## non-crystalline Ag64Se36
ML-r2SCAN+rVV10 results
remark: a learned potential made the glass
density: 7.6 g/cm³

## non-crystalline Zr0.3Ti0.28Hf0.27Al0.15O1.925
ML-r2SCAN+rVV10 results
remark: a learned potential made the glass
density: 6.0 g/cm³

## non-crystalline Bi0.53Ta0.39Hf0.08O1.93
ML-r2SCAN+rVV10 results
remark: a learned potential made the glass
density: 8.5 g/cm³

## non-crystalline Fe40In19Te41
ML-r2SCAN+rVV10 results
remark: a learned potential made the glass
density: 6.4 g/cm³

## non-crystalline As10P5Se85
ML-r2SCAN+rVV10 results
remark: a learned potential made the glass
density: 4.2 g/cm³

## amorphous As43Zn30Hf27 oxide
ML-r2SCAN+rVV10 results
remark: a learned potential made the glass
density: 6.0 g/cm³

## non-crystalline Ge10S43Sb14Te33
ML-r2SCAN+rVV10 results
remark: a learned potential made the glass
density: 4.4 g/cm³

## amorphous Ir80Hf20 oxynitride with 35% N
ML-r2SCAN+rVV10 results
remark: a learned potential made the glass
density: 10.3 g/cm³

## non-crystalline Sb9Se15Te76
ML-r2SCAN+rVV10 results
remark: a learned potential made the glass
density: 5.6 g/cm³

## non-crystalline Al0.54Si0.46O1.73
ML-r2SCAN+rVV10 results
remark: a learned potential made the glass
density: 2.7 g/cm³

## amorphous Mg82B12Sr6
ML-r2SCAN meta-GGA results
remark: a learned potential made the glass
density: 2.3 g/cm³

## a-Si20Ti21Zr59
ML-r2SCAN meta-GGA results
remark: a learned potential made the glass
density: 5.7 g/cm³

## amorphous Ge38Si11Te51
ML-r2SCAN+rVV10 results
remark: a learned potential made the glass
density: 5.1 g/cm³

## amorphous B95Zr5 oxide
ML-r2SCAN+rVV10 results
remark: a learned potential made the glass
density: 2.1 g/cm³

## a-Fe38Ta37Y25
ML-r2SCAN meta-GGA results
remark: a learned potential made the glass
density: 9.7 g/cm³

## non-crystalline B59Ca8W33
ML-r2SCAN meta-GGA results
remark: a learned potential made the glass
density: 10.1 g/cm³

## non-crystalline La0.82B0.18O1.5
ML-r2SCAN+rVV10 results
remark: a learned potential made the glass
density: 5.9 g/cm³

## a-Ni68Si21Ta11
ML-r2SCAN meta-GGA results
remark: a learned potential made the glass
density: 9.5 g/cm³

## non-crystalline Co42Fe32Ta13Te13
ML-r2SCAN meta-GGA results
remark: a learned potential made the glass
density: 9.7 g/cm³

## amorphous Al69Si31 oxynitride with 47% N
ML-r2SCAN+rVV10 results
remark: a learned potential made the glass
density: 3.0 g/cm³

## a-B9Fe18Si4W69
ML-r2SCAN meta-GGA results
remark: a learned potential made the glass
density: 16.1 g/cm³

## non-crystalline P13Se78Sn9
ML-r2SCAN+rVV10 results
remark: a learned potential made the glass
density: 4.2 g/cm³

## non-crystalline Al0.6Ti0.35Mg0.05O1.65
ML-r2SCAN+rVV10 results
remark: a learned potential made the glass
density: 3.5 g/cm³

## non-crystalline As19In12Se69
ML-r2SCAN+rVV10 results
remark: a learned potential made the glass
density: 4.7 g/cm³

## amorphous Si55B26Li10Al9 oxide
ML-r2SCAN+rVV10 results
remark: a learned potential made the glass
density: 2.2 g/cm³

## non-crystalline B47Fe44Si9
ML-r2SCAN meta-GGA results
remark: a learned potential made the glass
density: 6.2 g/cm³

## non-crystalline Mg0.64Ti0.36O1.36
ML-r2SCAN+rVV10 results
remark: a learned potential made the glass
density: 3.4 g/cm³

## non-crystalline Hf0.48Li0.4Ta0.12O1.46
ML-r2SCAN+rVV10 results
remark: a learned potential made the glass
density: 7.5 g/cm³

## non-crystalline As0.75Ge0.25
ML-r2SCAN+rVV10 results
remark: a learned potential made the glass
density: 4.9 g/cm³

## non-crystalline Hf0.97La0.03O1.985
ML-r2SCAN+rVV10 results
remark: a learned potential made the glass
density: 9.4 g/cm³

## amorphous In55Ga21Si13Hf11 oxide
ML-r2SCAN+rVV10 results
remark: a learned potential made the glass
density: 6.3 g/cm³

## non-crystalline As9S33Te58
ML-r2SCAN+rVV10 results
remark: a learned potential made the glass
density: 4.7 g/cm³